Approximate values: calculated results with some random noise added.

Note that the approximate HSE06 transition level above valence band (+3/+1) for a pair made of hydrogen in an interstitial position and the oxygen vacancy in hafnon (HfSiO<sub>4</sub>) (remark: the atom fills the vacancy) is about 2.01 eV.
For the metastable transition level below conduction band (-3/-4) of a pair made of a substitutional tin impurity at the hafnium site and a substitutional magnesium impurity at the hafnium site in monoclinic HfO<sub>2</sub> (P2<sub>1</sub>/c, no. 14), approximate HSE06 yields about 1.1 eV.
[approximate r2SCAN+rVV10 with HSE06 band edges] The electron barrier from the lower sheet into the upper for BiTeCl on SnS2 is -0.6 eV.
For a system consisting of Ta migration by the vacancy mechanism in Ir (Fm-3m, fcc, on Ir's site, paired with a vacancy of Ir), the approximate r²SCAN migration barrier (in all three dimensions) is about 2.79 eV.
